an ML model of a learned potential gives a-GeAsSe (atomic ratio Ge:As:Se = 33:20:47) a density of 4.46 g/cm^3. an ML model of a learned potential gives a-SiAsS (atomic ratio Si:As:S = 31:23:46) a density of 2.24 g/cm^3. an ML model of a learned potential gives a-Si–Mg–O–N (32.3 at.% Si, 3.2 at.% Mg, 58.1 at.% O and 6.5 at.% N) a density of 2.35 g/cm^3. an ML model of a learned potential gives a-Si22.3Al11.5Sr2.2O64 a density of 2.48 g/cm^3. an ML model of a learned potential predicts that amorphous Ga58La42 oxide has a density of 5.15 g/cm^3. an ML model of a learned potential predicts that a-Si–Al–Sr–O–N (19.3 at.% Si, 18.9 at.% Al, 2 at.% Sr, 41.2 at.% O and 18.5 at.% N) has a density of 2.89 g/cm^3. an ML model of a learned potential predicts that amorphous Ge11Ga18S71 has a density of 2.67 g/cm^3. an ML model of a learned potential gives amorphous As30Ga14S49Se7 a density of 3.42 g/cm^3. an ML model of a learned potential gives amorphous As29Ge22Ga14S35 a density of 3.98 g/cm^3. an ML model of a learned potential predicts that a-SiAsTeS (atomic ratio Si:As:Te:S = 6:29:10:55) has a density of 3.09 g/cm^3. an ML model of a learned potential predicts that a-Si–Al–Sr–O–N (22.5 at.% Si, 14.3 at.% Al, 1.9 at.% Sr, 47.2 at.% O and 14.1 at.% N) has a density of 2.76 g/cm^3. an ML model of a learned potential gives a-GeSbSe (atomic ratio Ge:Sb:Se = 6:11:83) a density of 4.42 g/cm^3. an ML model of a learned potential gives a-Si21.2Sr13Ta3O62.8 a density of 3.62 g/cm^3. an ML model of a learned potential predicts that amorphous Ge26Al11As6Te27S30 has a density of 4.15 g/cm^3. an ML model of a learned potential predicts that a-Si–Ta–O–N (21.9 at.% Si, 13.4 at.% Ta, 39.5 at.% O and 25.2 at.% N) has a density of 4.77 g/cm^3. an ML model of a learned potential gives a-Sc16.2Si12.7Mg10.7O60.4 a density of 3.15 g/cm^3.